Estimates, from a fitted model

Columns: ML-estimated optical dielectric constant; ML-estimated Young's modulus [GPa]; ML-estimated thermal conductivity k [W/(m K)]; ML-estimated highest phonon frequency [cm⁻¹]
MgCuSiAgBr4 (I-4) 4.59, 31.9, 0.460, 384
NaYGeSe3 7.0, 50, 0.95, 238
Cd0.9Zn0.1As2 11.1, 57, 1.72, 266
Co3H2S7Sb 8.5, 65, 2.41, 1141
Mn2Cu(ClO)2 (I4/mmm) 4.67, 59, 3.68, 585
LiCu6S3BrO18 3.44, 69, 1.89, 1227
Sn2Bi2Te4Se (R-3m) 34.7, 48.5, 0.496, 155
Ca2MnWS6 6.4, 58, 1.50, 428
RbGd3Cu4P4O19 3.32, 115, 2.57, 1135
La2MnCoSe6 11.1, 70, 0.92, 244
Rb2Yb2CdTeS4 5.0, 48.8, 1.22, 300
MgSnAs2 9.4, 60, 5.6, 300
RbOK (Fm-3m) 2.99, 30.2, 1.49, 237
LuAg2I2Br3 4.24, 19.0, 0.399, 193
Ba4HfCd2Se8 6.1, 57, 0.51, 230
Na6CdSn2Se8 4.91, 27.6, 0.75, 254
CaNi3Ti4O12 5.6, 265, 2.90, 773
Sr2Cu(ClTe)2 5.9, 42.2, 1.05, 241
CaNdRhO4 5.2, 165, 2.77, 642
Al0.09Ga0.91As 10.7, 109, 13.3, 349
Ge2In2S4Se 8.7, 47.1, 1.00, 348
TbFe3Cl12 3.65, 22.9, 1.34, 377
La2CoPbO6 5.4, 133, 2.10, 605
HoScSe3 7.9, 82, 1.35, 253
Yb4CuMnS8 7.1, 78, 1.43, 368
Sn3MgNb2O9 5.4, 90, 1.78, 801
Bi2As3S6 10.8, 37.0, 0.72, 357
SrTe0.75Se0.25 5.2, 58, 3.77, 144
Nd2Cr2Cu2Ir2O15 5.5, 97, 2.83, 904
Sn0.21TePb0.79 36.2, 61, 1.70, 37.5